# Values estimated by a neural network for materials that may not exist

formula, functional, remark, work of interfacial separation [J/m^2]
"Cu2ZnSiS4(110) [Pmn2_1] grown on K2PtS2(001) [Immm], lattice match 2", ML-r2SCAN+rVV10, this method failed a lab check, 0.40
"SrGa4(101) [I4/mmm] grown on C(110) [Fd-3m], lattice match 3", ML-r2SCAN+rVV10, this method failed a lab check, 2.84
I4/mcm RbN3(100) on P-3m1 SnS2(0001), ML-r2SCAN+rVV10, this method failed a lab check, 0.21
Si2CN4(100) [Aea2] grown on WS2(0001) [P6_3/mmc], ML-r2SCAN+rVV10, this method failed a lab check, 0.26
TaO2(101) [P4_2/mnm] grown on MoO3(100) [Pnma], ML-r2SCAN+rVV10, this method failed a lab check, 2.28
WC(10-10) [P-6m2] grown on LaSeF(0001) [P6_3/mmc], ML-r2SCAN+rVV10, this method failed a lab check, 0.71
"TiN(100) [Fm-3m] grown on AlInP2(100) [P-4m2] [zincblende (110)], lattice match 2", ML-r2SCAN+rVV10, this method failed a lab check, 0.86
Ti3AlC2(0001) [P6_3/mmc] grown on AlSb(110) [F-43m], ML-r2SCAN+rVV10, this method failed a lab check, 2.67
CuAl2(101) [I4/mcm] grown on B4C(010) [Cm], ML-r2SCAN+rVV10, this method failed a lab check, 3.42
"NaInSe2(10-14) [R-3m] grown on PbZrO3(001) [Pbam], lattice match 2", ML-r2SCAN+rVV10, this method failed a lab check, 1.11
Sc3InN(110) [Pm-3m] grown on CsAu(110) [Pm-3m], ML-r2SCAN+rVV10, this method failed a lab check, 1.23
Al(111) [Fm-3m] grown on SrGeTeO6(11-20) [P312], ML-r2SCAN+rVV10, this method failed a lab check, 3.34
CuGaSe2(110) [I-42d] grown on Cu6Sn5(001) [C2/c], ML-r2SCAN+rVV10, this method failed a lab check, 0.95
MgCl2(0001) [P-3m1] grown on Ba3P4(010) [Fdd2], ML-r2SCAN+rVV10, this method failed a lab check, 0.17
"ThN(100) [Fm-3m] grown on HfIr3(111) [Pm-3m], lattice match 3", ML-r2SCAN+rVV10, this method failed a lab check, 3.44
Mo(110) [Im-3m] grown on PbTi3O7(100) [P2_1/m], ML-r2SCAN+rVV10, this method failed a lab check, 1.39